Estimated by a model fitted to DFT

1. alpha-quartz silicon(IV) oxide (P3_221, trigonal), Be substituting for Si adjacent to Se substituting for O: ML-predicted HSE06 (remark: shallow levels aren't counted) trap level Et − Ev (2−/1−) 4.87 eV
2. InP (indium monophosphide), C substituting for P adjacent to Lu substituting for In: surrogate HSE06 pair binding energy for neutral defects (positive if bound) 0.11 eV
3. GaAs (gallium monoarsenide), Al substituting for Ga adjacent to a Ga-site vacancy: ML-HSE06 pair binding energy for Al_Ga⁰ + V_Ga³⁻ -> (Al_Ga-V_Ga)³⁻ (positive if bound) 0.03 eV
4. sapphire (aluminum(III) oxide), C substituting for Al adjacent to In substituting for Al: estimated HSE06 (remark: shallow levels aren't counted) trap level Et − Ev (4−/3−) 6.51 eV